* NaPu2N3 in Immm: ML-DFT-r2SCAN R$_{min}$ at the reflectivity dip 22.1 %
* Mo$_{3}$Zr$_{2}$Bi$_{3}$ in #193: ML-DFT-r2SCAN R$_{min}$ at the reflectivity dip 49.8 %